Estimated by a model fitted to DFT

Compound	Space group	Case	Method	Remark	Result
2H-WSe2	P63/mmc	Co at an interstitial site as a nearest neighbour of F on the Se sublattice	estimated HSE06	shallow levels aren't counted	transition level below conduction band (+2/+1) 1.05 eV
bixbyite In2O3	-	N at an O site paired with an Y atom occupying an In site	ML-estimated HSE06	shallow levels aren't counted	+1/0 level below the conduction band minimum 0.88 eV
diamond-cubic Ge	-	Ti_Ge-Zn_Ge complex	ML-HSE06	shallow levels aren't counted	-1/-2 level below the conduction band minimum 0.54 eV
zinc-blende InP	-	one O atom in place of a host P atom in the first coordination shell of a vacancy left by a missing In atom	ML-HSE06	shallow levels aren't counted	depth of the 0/-1 level below the CBM 0.92 eV
zincite (ZnO)	-	arsenic replacing an oxygen atom next to substitutional carbon on the oxygen sublattice	ML-predicted HSE06	shallow levels aren't counted	E_C − ε(0/-1) 0.5 eV